# ML estimates for possibly hypothetical materials

* tetragonal Mo2N (100)/cubic CaO (100) interface: ML-r2SCAN+rVV10 with HSE06 band edges (remark: this method failed a lab check) n-type Schottky barrier 1.8 eV
* cubic LiZn (110)/monoclinic V2O5 (001) interface: ML-r2SCAN+rVV10 with HSE06 band edges (remark: this method failed a lab check) n-type Schottky barrier 0.2 eV
* amorphous In40Sn38Al22 oxide: ML-r2SCAN+rVV10 (remark: a learned potential made the glass) per-atom formation energy -2.1 eV per atom
* PbSe (space group Fm-3m), Pb migration by the vacancy mechanism, charge: 2, path: the easiest: ML-r2SCAN+rVV10 on a learned potential's paths barrier height for migration 1.6 eV